Q: What does ML-r²SCAN give for LaMgY2 in Immm?
A: The shear modulus G is 22.4 GPa.

Task: estimate the ML-r2SCAN+U result for Co2F14Fe2Nb in P2.
Answer: electron effective mass 32 mₑ

Task: estimate the ML-r²SCAN result for a neutral N vacancy in Hf7N12Na8 in C2/m (N-rich conditions).
Answer: formation enthalpy 3.38 eV

Q: What does ML-r2SCAN+rVV10 give for orthorhombic MgGeN2(100)/InSe(0001) [P-6m2] (remark: this method failed a lab check)?
A: The work per unit area to separate the interface into two free surfaces is 0.35 J/m2.